# Neural-network predictions for materials that may not exist (not calculations)

Q: What does ML-HSE06 + spin-orbit coupling give for the GaAs/In0.375Ga0.625Sb heterojunction grown on Al0.0625Ga0.9375Sb(001) (remark: this method failed a lab check)?
A: The electron barrier from the first layer into the second is 0.64 eV.

Q: What does ML-HSE06 + spin-orbit coupling give for the CdSe0.125Te0.875/CdTe heterojunction grown on InAs0.25Sb0.75(001) (remark: this method failed a lab check)?
A: The electron barrier from the first layer into the second is 0.15 eV.

Task: estimate the ML-HSE06 + spin-orbit coupling result for the Zn0.375Cd0.625Se/In0.375Al0.625As0.5625P0.4375 heterojunction grown on InP(001) (remark: this method failed a lab check).
Answer: electron barrier from the first layer into the second 0.66 eV

Q: What does ML-HSE06 + spin-orbit coupling give for the In0.6875Al0.3125As/In0.4375Ga0.5625Sb heterojunction grown on AlP0.4375Sb0.5625(001) (remark: this method failed a lab check)?
A: The electron barrier from the first layer into the second is 0.32 eV.

Q: What does ML-HSE06 + spin-orbit coupling give for the InAs0.6875P0.3125/In0.3125Al0.5Ga0.1875As heterojunction grown on InP(001) (remark: this method failed a lab check)?
A: The electron barrier from the first layer into the second is 0.57 eV.

Q: What does ML-HSE06 + spin-orbit coupling give for the Al0.6875Ga0.3125Sb/Al0.8125Ga0.1875As0.875P0.125 heterojunction grown on InP(110) (remark: this method failed a lab check)?
A: The electron barrier from the first layer into the second is -0.06 eV.

Task: estimate the ML-HSE06 + spin-orbit coupling result for the In0.25Ga0.75Sb/Al0.4375Ga0.5625Sb heterojunction grown on GaSb(110) (remark: this method failed a lab check).
Answer: electron barrier from the first layer into the second 0.40 eV

Task: estimate the ML-HSE06 + spin-orbit coupling result for the Al0.75Ga0.25P/GaAs0.25P0.75 heterojunction grown on GaAs(001) (remark: this method failed a lab check).
Answer: electron barrier from the first layer into the second 0.34 eV

Q: What does ML-HSE06 + spin-orbit coupling give for the ZnSe/AlAs heterojunction grown on GaAs(001) (remark: this method failed a lab check)?
A: The electron barrier from the first layer into the second is 0.13 eV.

Task: estimate the ML-HSE06 + spin-orbit coupling result for the GaSb/In0.875Ga0.125P heterojunction grown on InP(110) (remark: this method failed a lab check).
Answer: electron barrier from the first layer into the second -0.42 eV

Q: What does ML-HSE06 + spin-orbit coupling give for the In0.625Ga0.375As/InP heterojunction grown on In0.75Al0.25As(001) (remark: this method failed a lab check)?
A: The electron barrier from the first layer into the second is 0.42 eV.

Task: estimate the ML-HSE06 + spin-orbit coupling result for the ZnS0.375Te0.625/GaP heterojunction grown on GaAs(001) (remark: this method failed a lab check).
Answer: electron barrier from the first layer into the second -0.34 eV

Task: estimate the ML-HSE06 + spin-orbit coupling result for the In0.125Al0.375Ga0.5N/In0.25Al0.5625Ga0.1875N heterojunction grown on GaN(10−10) (remark: this method failed a lab check).
Answer: electron barrier from the first layer into the second -0.12 eV

Q: What does ML-HSE06 + spin-orbit coupling give for the Zn0.75Cd0.25S0.8125Te0.1875/AlAs heterojunction grown on InP(110) (remark: this method failed a lab check)?
A: The electron barrier from the first layer into the second is 0.62 eV.

Task: estimate the ML-HSE06 + spin-orbit coupling result for the InAs/In0.25Al0.75As0.25Sb0.75 heterojunction grown on InP(001) (remark: this method failed a lab check).
Answer: electron barrier from the first layer into the second 1.10 eV

Task: estimate the ML-HSE06 + spin-orbit coupling result for the Hg0.5625Cd0.3125Mg0.125S0.375Se0.625/In0.875Al0.125As0.0625P0.9375 heterojunction grown on Zn0.4375Cd0.5625Se(110) (remark: this method failed a lab check).
Answer: electron barrier from the first layer into the second 0.75 eV

Task: estimate the ML-HSE06 + spin-orbit coupling result for the AlSb/AlAs0.1875P0.0625Sb0.75 heterojunction grown on InAs(001) (remark: this method failed a lab check).
Answer: electron barrier from the first layer into the second -0.16 eV

Q: What does ML-HSE06 + spin-orbit coupling give for GaP0.1875Sb0.8125/In0.8125Ga0.1875As on InAs(001) (remark: this method failed a lab check)?
A: The electron barrier from the first layer into the second is -0.73 eV.

Task: estimate the ML-HSE06 + spin-orbit coupling result for the In0.0625Al0.125Ga0.8125As/In0.375Al0.375Ga0.25P heterojunction grown on GaAs(110) (remark: this method failed a lab check).
Answer: electron barrier from the first layer into the second 0.16 eV

Q: What does ML-HSE06 + spin-orbit coupling give for In0.1875Al0.6875Ga0.125As/In0.6875Al0.125Ga0.1875As on InP(001) (remark: this method failed a lab check)?
A: The electron barrier from the first layer into the second is -0.74 eV.

Q: What does ML-HSE06 + spin-orbit coupling give for the Al0.8125Ga0.1875Sb/In0.5625Al0.4375P heterojunction grown on InAs(001) (remark: this method failed a lab check)?
A: The electron barrier from the first layer into the second is -0.58 eV.

Q: What does ML-HSE06 + spin-orbit coupling give for the In0.1875Al0.8125Sb/In0.4375Al0.5625As0.1875Sb0.8125 heterojunction grown on InP(001) (remark: this method failed a lab check)?
A: The electron barrier from the first layer into the second is 0.03 eV.

Task: estimate the ML-HSE06 + spin-orbit coupling result for Ge0.96875Sn0.03125/Si0.5Ge0.5 on GaAs0.1875P0.8125(001) (remark: this method failed a lab check).
Answer: electron barrier from the first layer into the second -0.13 eV

Task: estimate the ML-HSE06 + spin-orbit coupling result for InAs0.125P0.875/In0.5Al0.25Ga0.25As0.9375Sb0.0625 on InP(001) (remark: this method failed a lab check).
Answer: electron barrier from the first layer into the second -0.01 eV

Task: estimate the ML-HSE06 + spin-orbit coupling result for the Zn0.375Cd0.625S0.0625Se0.9375/ZnSe0.4375Te0.5625 heterojunction grown on ZnS0.25Te0.75(110) (remark: this method failed a lab check).
Answer: electron barrier from the first layer into the second 0.80 eV

Task: estimate the ML-HSE06 + spin-orbit coupling result for the InAs0.4375P0.5625/In0.5Al0.5As heterojunction grown on GaSb(001) (remark: this method failed a lab check).
Answer: electron barrier from the first layer into the second 0.36 eV

Task: estimate the ML-HSE06 + spin-orbit coupling result for the Al0.875Ga0.125N/In0.0625Al0.3125Ga0.625N heterojunction grown on GaN(0001) (remark: this method failed a lab check).
Answer: electron barrier from the first layer into the second -0.97 eV

Task: estimate the ML-HSE06 + spin-orbit coupling result for ZnS/Zn0.375Cd0.625S on ZnSe(110) (remark: this method failed a lab check).
Answer: electron barrier from the first layer into the second -0.47 eV

Q: What does ML-HSE06 + spin-orbit coupling give for GaAs/AlP0.625Sb0.375 on ZnSe(110) (remark: this method failed a lab check)?
A: The electron barrier from the first layer into the second is -0.17 eV.

Task: estimate the ML-HSE06 + spin-orbit coupling result for the Al0.375Ga0.625As0.9375P0.0625/Al0.625Ga0.375As0.8125Sb0.1875 heterojunction grown on GaP(001) (remark: this method failed a lab check).
Answer: electron barrier from the first layer into the second -0.31 eV

Task: estimate the ML-HSE06 + spin-orbit coupling result for the Hg0.3125Zn0.6875S0.375Te0.625/In0.8125Al0.1875P heterojunction grown on GaAs(001) (remark: this method failed a lab check).
Answer: electron barrier from the first layer into the second 0.27 eV

Q: What does ML-HSE06 + spin-orbit coupling give for In0.25Ga0.75As/In0.25Al0.5625Ga0.1875As0.3125Sb0.6875 on GaAs(110) (remark: this method failed a lab check)?
A: The electron barrier from the first layer into the second is 0.18 eV.